Estimated by a model fitted to DFT

formula, symmetry, case, method, result
alpha-gallium(III) nitride, -, (Hf_Ga–H_i) defect complex, ML-HSE06, binding energy (positive if they attract) (Fermi level at mid-gap) -0.27 eV
zinc-blende gallium(III) arsenide, -, (Be_Ga–Cl_i) defect complex, ML-predicted HSE06, binding energy (positive if they attract) (Fermi level at the conduction band's bottom) 0 eV
zinc-blende Si0.5Ge0.5, -, "(V_Si–Co_i) defect complex, ordered alloy", surrogate HSE06, binding energy (positive if they attract) (Fermi level at mid-gap) 1.35 eV
β-gallium(III) oxide, -, defect pair of Zn substituting for Ga and the vanadium interstitial, ML-estimated HSE06, binding energy (positive if they attract) (between neutral defects) 3.72 eV
bixbyite indium(III) oxide, "Ia-3, cubic", (Li_In–Cl_i) defect complex, ML-predicted HSE06, binding energy (positive if they attract) (between neutral defects) 3.1 eV
hexagonal La2O3, P-3m1, Ge on La's site next to interstitial Na, ML-predicted HSE06, binding energy (positive if they attract) (between neutral defects) 2.93 eV
monoclinic hafnia, -, (Cu_i–Li_i) defect complex, ML-estimated HSE06, binding energy (positive if they attract) (between neutral defects) 1.39 eV
rutile GeO2, P42/mnm, Al on Ge's site next to Be on Ge's site, estimated HSE06, binding energy (positive if they attract) (Al_Ge(-1) + Be_Ge(-1) → Al_Ge–Be_Ge(-2)) -0.14 eV